Calculated results with some random noise added

approximate HSE06 run on baddeleyite (zirconium(IV) oxide), (C_O + Sr_Zr) complex (remark: C_O–Sr_Zr(+4) is lower with its parts further apart; the host may rearrange around C_O–Sr_Zr(+4); C_O–Sr_Zr(+4) may not be converged; C_O(+6) may not be converged) finished: binding energy (energy cost of separating the pair) for (C_O-Sr_Zr)^{4+} from C_O^{6+} + Sr_Zr^{2-} = 2.55 eV
approximate HSE06 run on elemental silicon-I, (Sb_Si + Se_Si) complex finished: (2+/+) CTL above the VBM = 0.07 eV
approximate HSE06 run on wurtzite gallium mononitride (P6_3mc, No. 186), (Fe_Ga + S_N) complex finished: binding energy (energy cost of separating the pair) for EF at the CBM = 0.85 eV
approximate HSE06 run on HfO2 (Pca21), Ti on Hf's site next to interstitial H finished: (2+/+) CTL above the VBM = 0.47 eV
approximate HSE06 run on wurtzite AlN (P63mc), S on N's site next to Zn on Al's site (remark: at or just beyond a band edge in HSE06) finished: (0/-) CTL above the VBM = 5.65 eV
approximate HSE06 run on hafnium zirconate (Pc, No. 7), (F_O + N_O) complex, ordered alloy structure finished: (0/-) CTL above the VBM = 5.43 eV